Estimates, from a fitted model

Columns: ML-estimated ion-clamped dielectric constant; ML-estimated volume per atom [Å³]; ML-estimated highest zone-centre phonon frequency [THz]; ML-estimated Debye temperature [K]; ML-estimated Young's modulus E [gigapascals]
InO = 5.4 17.51 15.1 274 77
Ag2S0.98Se0.02 = 8.5 18.99 8.31 151 29.7
Tm6Ti2S13 = 8.0 20.4 11.6 304 101
Ag0.9Na0.1InS2 = 6.7 22.2 9.77 211 46.4
KBi2As3O11 = 3.85 14.48 26.7 310 80
Sc6ZnSe9S = 7.3 23.3 9.82 286 79
Gd3N4Br = 6.5 16.70 22.7 318 129
Ge2Sb2SeS4 = 11.3 24.2 10.2 226 43.5